# Output of a DFT surrogate

formula; space group; case; functional; remark; result
Sc4CO2Nb; #139; -; ML-r²SCAN; -; B0 153 GPa
Na3Mg4TlCl9F3; P3; -; ML-r2SCAN+rVV10; -; predicted band-gap energy 4.61 eV
AgGaTeS; #9; Ga-site Ni (NiGa); an ML model of the study of a defect (r2SCAN+rVV10, against HSE06's band edges); further charges may be stable; E_form (mid-gap Fermi level, growth conditions favoring the defect) 0.80 eV
C10H12N2O; #5; -; ML-HSE; -; electronic contribution to the dielectric constant 2.77
CoAl(110) bonded to rutile-type ZnF2(110); -; -; ML-r2SCAN+rVV10 with HSE06 band edges; -; n-type barrier height 1.40 eV
CaY2Mg4Zn4; #71; -; ML-r²SCAN; -; predicted band-gap energy 0.00 eV
Zr2S3; #11; -; ML-r2SCAN+rVV10; -; shear elastic modulus 43.8 GPa
LiTa2CN5; #146; -; ML-r²SCAN; -; shear elastic modulus 59 GPa
Ca3DySi3Pt5; C2/m; -; ML-r²SCAN; -; formation energy per atom -1.13 eV atom⁻¹
Mg5CaO6; #12; Mg interstitial (Mg_i), in the growth that favours it most; ML-r2SCAN with HSE06 band edges; further charges may be stable; E_form (EF at midgap) 3.68 eV
amorphous Si69Zn16Al8P7 oxide; -; -; ML-r2SCAN+rVV10; a learned potential made the glass; volumetric mass density 2.58 g cm⁻³
InAs0.125P0.875/InAs on Al0.875Ga0.125Sb(001); -; -; ML-HSE06 with spin–orbit coupling; this method failed a lab check; hole barrier from InAs0.125P0.875 into InAs -0.17 eV
RbLiNb2Sn2O9; #2; -; ML-r2SCAN+rVV10; -; effective mass of electrons 2.9 m₀
Ir(001) bonded to W-terminated CuAl2-type W2B(001); -; -; ML-r2SCAN+rVV10; this method failed a lab check; work of separation W_sep 6.59 J/m^2
lithium bismuthate; #161; -; ML-r²SCAN; without LO-TO splitting; maximum zone-center phonon frequency (no LO-TO splitting) 647 cm⁻¹
(-111) Rb6Hg6PoPd3Br3Cl24 surface; #2; -; ML-r²SCAN; -; valence band maximum below the vacuum level 6.09 eV
β-Al0.25In0.25Ga1.5O3/β-Al0.75Ga1.25O3 heterojunction on β-AlGaO3(010); -; -; an ML model of a dielectric-dependent hybrid with spin–orbit coupling; this method failed a lab check; electron barrier from β-Al0.25In0.25Ga1.5O3 into β-Al0.75Ga1.25O3 0.89 eV
C5H5NO5S; #19; -; ML-r2SCAN+rVV10; -; formation energy per atom -0.55 eV atom⁻¹
MnTa3; #166; -; ML-GGA-PBEsol; -; formation energy per atom -0.02 eV atom⁻¹
SrSnO3/Sr0.5Pb0.5SnO3 heterojunction on KTaO3(001); -; -; an ML model of a dielectric-dependent hybrid with spin–orbit coupling; this method failed a lab check; electron barrier from SrSnO3 into Sr0.5Pb0.5SnO3 0.09 eV
Er(BH4)3; Fm-3c; -; ML-HSE; 4f levels left out; predicted band-gap energy 5.78 eV
glassy Te-As-Ge-S (30 at.% As, 13 at.% Ge and 13 at.% S, balance Te); -; -; ML-r2SCAN+D3; a learned potential made the glass; predicted E_gap (excl. tail states) 1.15 eV
Pnma NdRhO3(100) on Pmc21 AlInN2(010) [wurtzite (10-10)]; -; -; ML-r2SCAN+rVV10 with HSE06 band edges; 4f levels left out; hole barrier from NdRhO3 into AlInN2 0.06 eV
glassy silicon lanthanum oxide (Si0.57La0.43O1.785); -; -; ML-r²SCAN; a learned potential made the glass; form. energy -3.30 eV atom⁻¹
Li4Th3H3Rh2Au3; Pnma; -; ML-GGA-PBEsol; -; formation energy per atom -0.58 eV atom⁻¹
Al3In on a-SiO2; -; -; ML-r²SCAN; a learned potential made the glass; work of separation W_sep without relaxation 0.50 J/m^2
Li2ThPt2; I4/mmm; (112) surface; ML-r²SCAN; -; WF 3.28 eV
Re(0001) on C(0001) (graphite structure); -; -; ML-r2SCAN+rVV10; this method failed a lab check; work of separation W_sep 0.79 J/m^2
C9H13NIn3S2; #31; -; ML-r2SCAN+rVV10; -; effective mass of electrons 2.69 m₀
(001) Ti3Mo2Bi2 surface; #139; -; ML-RPBE; -; hydrogen adsorption energy calculated with the RPBE functional 0.53 eV
KCdP; Cmcm; (100) surface; ML-r²SCAN; -; valence band maximum below the vacuum level 3.08 eV
OsRh on a-ZrO2; -; -; ML-r²SCAN; a learned potential made the glass; work of separation W_sep without relaxation 1.96 J/m^2